Estimated by a model fitted to DFT

## θ-Al₂O₃ in C2/m, Moᵢ diffusion, 1+ charge state
ML-r2SCAN results
migration barrier: 0.61 eV

## rutile GeO₂ in P4₂/mnm, vacancy-assisted diffusion of substitutional Te on O sites, neutral charge state
ML-estimated HSE06 results
migration barrier: 3.81 eV

## Ga2O3 in C2/m, Mn migration by the interstitial mechanism, β-phase, charge +1
estimated HSE06 results
migration barrier: 0.34 eV

## orthorhombic YF₃ in Pnma, Cdᵢ diffusion, neutral charge state
estimated r2SCAN results
migration barrier: 0.62 eV

## monoclinic ZrO₂ in P2₁/c, Pdᵢ diffusion, 3+ charge state
ML-r2SCAN results
migration barrier: 3.28 eV

## ordered crystalline InGaZnO₄ in P2/m, interstitial vanadium diffusion, 2+ charge state
ML-r2SCAN results
migration barrier: 1.09 eV

## AlAs in F-43m, Ge migration by the interstitial mechanism, zinc-blende, charge +4
ML-estimated r2SCAN results
migration barrier: 2.01 eV

## GaAs in F-43m, Ta migration by the vacancy mechanism, zinc-blende, on Ga's site, paired with a vacancy of Ga, charge -1
ML-estimated r2SCAN results
migration barrier: 1.98 eV

## CdTe, Auᵢ diffusion, 1- charge state
estimated r2SCAN results
migration barrier: 0.71 eV

## Ge, vacancy-assisted diffusion of substitutional Ga on Ge sites, 1+ charge state
ML-estimated r2SCAN results
migration barrier: 1 eV

## ZnSe, Ptᵢ diffusion, neutral charge state
surrogate r2SCAN results
migration barrier: 0.67 eV

## HfZrO4 in Pc, Mn migration by the interstitial mechanism, ordered ferroelectric, charge +3
ML-estimated r2SCAN results
migration barrier: 2.21 eV

## GaN, vacancy-assisted diffusion of substitutional Mn on Ga sites, 3- charge state
surrogate HSE06 results
migration barrier: 2.12 eV

## β-Si₃N₄ in P6₃/m, Iᵢ diffusion, 1- charge state
ML-predicted HSE06 results
migration barrier: 0.13 eV

## ZnTe, Asᵢ diffusion, 3+ charge state
ML-predicted HSE06 results
migration barrier: 1.16 eV

## HfO2 in Pca21, Ru migration by the interstitial mechanism, polar orthorhombic, charge +2
ML-predicted r2SCAN results
migration barrier: 3.11 eV